At the ML-r2SCAN+rVV10 level, 68.3ZrO2–19.8Ta2O5–12SiO2 glass (mol%) (remark: a learned potential made the glass) shows a modulus of elasticity of 113 GPa.
According to ML-DD-RSH-CAM with spin-orbit coupling, In2AlAs3 [#9] has a predicted bandgap energy of 1.21 eV.
At the ML-r²SCAN level, a RuOs3Si4(11-23) slab [#146] shows a specific surface energy of 2.44 J/m2.
At the ML-r²SCAN level, Ta2AuC [#187] shows a rigidity modulus of 89 GPa.